Values estimated by a neural network for known or invented materials.

Ba3TbRu2O9 (#2) by ML-r2SCAN meta-GGA → max. phonon frequency 792 1/cm
Mg2CoH5 (#146), evaluated at temperature T = 300 K by ML-r2SCAN meta-GGA → κL at 100 nm grain size 5.0 W/(m K)
BaGa2Nb2(PO4)6 (#146) by ML-r2SCAN+U shifted to the HSE06 gap → index of refraction at 589 nm 1.78
Ba2Co4Ga3Sn (#75) by ML-r2SCAN meta-GGA → compressional wave velocity 3.63 km s⁻¹
AlNi2Ge2Mo2O13 (#1) by ML-r2SCAN+U → min(E_non-FM) − EFM -8 meV per magnetic atom
CsAuI2Br (#139) by ML-r2SCAN+rVV10 → formation energy with SOC -0.87 eV/atom
SrCaIr2Ga2 (#99) by ML-r2SCAN meta-GGA → DOS at EF with SOC 0.257 per eV per atom
BaCu18SnPd3Br3 (I4/mmm) by ML-r2SCAN meta-GGA → CIELAB lightness L* 78.3